Machine-learning estimates, not calculations

CuAu3(100) on top of AlInAs2(001) [zincblende (100)] | estimated r2SCAN+rVV10 (remark: this method failed a lab check: work of separation) | interface separation energy: 1.72 J/m^2
P63/mmc Ti(10-11) on Pm-3m RuAl(100) | estimated r2SCAN+rVV10 | interface separation energy: 7.18 J/m^2
1T'-MoTe2(001) on top of Cu2MgSiSe4(110) | estimated r2SCAN+rVV10 (remark: this method failed a lab check: work of separation) | interface separation energy: 0.27 J/m^2
Li(110) coating on Y-terminated YB2(11−21) | estimated r2SCAN+rVV10 (remark: this method has passed no lab check, and failed one on pairs that react) | work of interfacial separation per unit area: 1.35 J/m^2
Y(0001) coating on brookite-structured TiO2(001) | estimated r2SCAN+rVV10 (remark: this method failed a lab check: a work of adhesion's change between two substrates) | work of interfacial separation per unit area: 2.81 J/m^2
I-42d CuPN2(101) on Fm-3m NaCl(100) | estimated r2SCAN+rVV10 | interface separation energy: 0.69 J/m^2
NiB(010) on top of Bi2Ru2O7(100) | estimated r2SCAN+rVV10 | interface separation energy: 1.2 J/m^2
NbB(010) on top of Ag2BaSnSe4(001) | estimated r2SCAN+rVV10 (remark: this method failed a lab check: work of separation) | interface separation energy: 2.47 J/m^2
RuAl(110) on top of KTbS2(0001) | estimated r2SCAN+rVV10 (remark: this method failed a lab check: work of separation) | interface separation energy: 0.38 J/m^2
Ir(111) coating on Pd2Si(10−11) | estimated r2SCAN+rVV10 (remark: this method has passed no lab check, and failed one on pairs that react) | work of interfacial separation per unit area: 3.43 J/m^2
NbAs(001) on top of GaSb(110) | estimated r2SCAN+rVV10 (remark: this method failed a lab check: work of separation) | interface separation energy: 2.61 J/m^2
BaCl2(001) on top of BaTe3(101) | estimated r2SCAN+rVV10 | interface separation energy: 0.51 J/m^2
Cu6Sn5(110) on top of Nb2B3(111) | estimated r2SCAN+rVV10 | interface separation energy: 2.75 J/m^2
Hf5Si3(10-10) on top of RuAl(110) | estimated r2SCAN+rVV10 | interface separation energy: 4.57 J/m^2
OsSi(100) on top of InSb(100) | estimated r2SCAN+rVV10 | interface separation energy: 2.51 J/m^2
Co2B(101) on top of AuZn(110) | estimated r2SCAN+rVV10 | interface separation energy: 3.01 J/m^2
SrNb4O6(001) on top of ThNi2(0001) | estimated r2SCAN+rVV10 | interface separation energy: 1.68 J/m^2
NaInSe2(10-14) on top of Cu3NbSe4(100) | estimated r2SCAN+rVV10 | interface separation energy: 0.71 J/m^2
CuAu3(111) on top of trigonal SiO2(10-10) | estimated r2SCAN+rVV10 (remark: this method failed a lab check: work of separation) | interface separation energy: 1.65 J/m^2
MoB2(10-11) on top of Ag(111) | estimated r2SCAN+rVV10 | interface separation energy: 2.46 J/m^2
Rh(001) coating on Ta2C(0001) | estimated r2SCAN+rVV10 (remark: this method has passed no lab check, and failed one on pairs that react) | work of interfacial separation per unit area: 6.83 J/m^2
PrH2(111) on top of GdAlO3(110) | estimated r2SCAN+rVV10 (remark: this method failed a lab check: work of separation) | interface separation energy: 1.38 J/m^2
TiB2(10-12) on top of WSi2(101) | estimated r2SCAN+rVV10 | interface separation energy: 3.5 J/m^2
Pnma Ni2Si(001) on P21/m Zn3Mo2O9(001) | estimated r2SCAN+rVV10 (remark: this method failed a lab check: work of separation) | interface separation energy: 1.14 J/m^2
Ti2C(110) on top of Sc2Te3(001) | estimated r2SCAN+rVV10 (remark: this method failed a lab check: work of separation) | interface separation energy: 2.29 J/m^2
Ir(111) on top of SnTe(100) | estimated r2SCAN+rVV10 (remark: this method failed a lab check: work of separation) | interface separation energy: 2.09 J/m^2
ScNi2(111) on top of BaAg5(0001) | estimated r2SCAN+rVV10 | interface separation energy: 2.62 J/m^2
Pd2B(101) on top of ZnSnF6(01-12) | estimated r2SCAN+rVV10 (remark: this method failed a lab check: work of separation) | interface separation energy: 0.5 J/m^2
Al(100) on top of KBr(100) | estimated r2SCAN+rVV10 (remark: this method failed a lab check: work of separation) | interface separation energy: 0.24 J/m^2
Ni3Si(100) on top of Li(110) | estimated r2SCAN+rVV10 | interface separation energy: 2.54 J/m^2
Co2Si(101) on top of SrF2(111) | estimated r2SCAN+rVV10 (remark: this method failed a lab check: work of separation) | interface separation energy: 0.74 J/m^2
I4/mcm Ir3Si(101) on P6222 NbSi2(10-11) | estimated r2SCAN+rVV10 | interface separation energy: 4.4 J/m^2